ML-r2SCAN+U predicts that cobalt hydroxychloride (C2/m, #12) (at 300 K) has an isotopically pure lattice thermal conductivity of 4.8 W/(m K).
ML-r2SCAN meta-GGA gives NaZn₂(BO₃)Cl₂ (R32, #155) (at 300 K) an isotopically pure lattice thermal conductivity of 1.46 W/(m K).
ML-r2SCAN meta-GGA predicts that KHoSb₄O₁₂ (C2/c, #15) (at 300 K) has an isotopically pure lattice thermal conductivity of 2.85 W/(m K).
ML-r2SCAN meta-GGA gives C₅H₈N₂ (P2₁/c, #14) (temperature: 300) a mean lattice thermal conductivity with one isotope of each element at 300 K by the Boltzmann equation in r2SCAN of 1.74 W/(m K).
ML-r2SCAN meta-GGA predicts that Mg₈Hg₃ZnS₁₂ (P1, #1) (at 300 K) has an isotopically pure lattice thermal conductivity of 2.43 W/(m K).
ML-r2SCAN meta-GGA predicts that Cu₆Si₅Hg₃Te₄S₁₂ (Pc, #7) (temperature: 300) has a mean lattice thermal conductivity with one isotope of each element at 300 K by the Boltzmann equation in r2SCAN of 0.62 W/(m K).
ML-r2SCAN meta-GGA predicts that K2Ba5Nb8O26 (Cm) (at 300 K) has an isotopically pure lattice thermal conductivity of 2.35 W/(m K).
ML-r2SCAN meta-GGA gives Na₃Li₂ReO₆ (C2/m, #12) (at 300 K) an isotopically pure lattice thermal conductivity of 2.82 W/(m K).